ML estimates for real and hypothetical materials.

At the ML-r2SCAN+rVV10 with HSE06 band edges level, monolayer h-BN on Ag(100) (remark: this method failed a lab check) shows an n-type Schottky barrier height of 2.47 eV.
At the ML-r2SCAN with HSE06 band edges level, a native O interstitial (Oᵢ) in triclinic Sr₂Ba₂TeSeO₆ (P1̄, no. 2) (in the growth environment that most promotes this defect) (remark: further charges may be stable) shows an energy of defect formation with the Fermi level at the gap centre of 1.68 eV.